Estimates, from a fitted model

For each compound: ML-estimated average volume per atom [Å³]; ML-estimated formation enthalpy [eV/atom]; ML-estimated Vickers hardness [GPa]; ML-estimated shear modulus [GPa]
InH2Sn6S4N2Cl4 (Cmcm): 22, -0.60, 1.35, 13.9
CuBiTe0.3S0.7O: 17.2, -0.73, 1.70, 32.4
Eu5V3Se6O7: 17.0, -2.42, 4.53, 35.4
GdZnGe (gadolinium zinc germanide): 21, -0.71, 3.35, 52
Sr2Ga2Ru2Se3O5: 17.1, -1.73, 5.1, 35.1
CsSrF6: 18.3, -2.25, 1.20, 8.3
LaNbSi2Os2: 17.9, -0.66, 10.4, 78
KH5SC6N2O2: 11.8, -0.31, 1.40, 7.7
Bi2(CO3)3: 12.9, -1.44, 3.05, 26.6
Li8CeSi6O18 (R-3m): 11.0, -2.96, 7.5, 51
In2Ti16Sb2C4S7N2: 14.3, -1.29, 5.4, 83
(NH4)2IrBr6 (Fm-3m): 16.1, -0.49, 1.01, 7.8
Cs5Pd3I2Br6 (Cmcm): 39, -1.35, 0.77, 5.9
Ga3GeO: 17.2, -0.61, 3.62, 30.8
NiAs0.95P0.05: 14.1, -0.36, 4.70, 53
Na6Sn3P4S16: 24, -0.76, 1.27, 11.6